Estimates for ideal, clean interfaces

ML-predicted r2SCAN+rVV10 gives P63/mmc Zr(0001) on Pnma ZrGe(110) a work of separation of 3.08 J/m².

ML-predicted r2SCAN+rVV10 predicts that Be(0001) on HfO2(001) (baddeleyite structure) (remark: this method failed a lab check: a work of adhesion's change between two substrates) has a work of separation of 1.31 J/m².